Estimates, from a fitted model

Columns: ML-estimated band gap energy [eV]; ML-estimated Debye temperature Θ_D [K]; ML-estimated formation enthalpy [eV/atom]; ML-estimated elastic modulus [gigapascals]; ML-estimated thermal conductivity [W/(m K)]
Sr$_{0.3}$Ba$_{2.7}$Zr$_{2}$S$_{7}$ | 1.4 286 -2.13 79 0.8
Mg$_{0.9}$Cd$_{0.1}$Te | 3.1 191 -1.02 33.1 2.9
NbSb2Se8 | 1.1 175 -0.37 34.1 0.9
K2BeSbO4 | 4.0 372 -2.13 78 2.5
GaSe0.6Te0.4 | 1.8 195 -0.72 43.8 7.4
Li1 Mg1 O6 Sb3 | 3.3 296 -1.88 62 1.9
Cu2 Se4 Si1 Sn1 | 1.6 232 -0.38 57 1.2
Fe$_{2.01}$Cu$_{0.0006}$Pd$_{0.0294}$Mo$_{2.98}$O$_{8}$ | 1.0 436 -1.86 149 4.8
B1 Co2 O12 P3 | 3.5 542 -2.18 120 4.4
Cr5 Rb1 Te8 | 0.26 195 -0.48 55 1.2
MgAg$_{1.6}$Na$_{0.4}$GeS$_{4}$ | 2.7 252 -0.75 46.7 0.54
Cd1 Ge2 K2 Se6 | 2.2 169 -0.77 27.8 0.72
Ba2 O7 Te1 W1 | 3.6 250 -2.49 71 1.2
Cu11 Mg3 Se12 Sn5 Te7 | 0.8 216 -0.45 52 1.4
Ca9 Cr2 O21 Te3 | 2.7 512 -2.62 169 1.9
As1 Ir1 O4 (#88) | 2.0 449 -1.12 218 13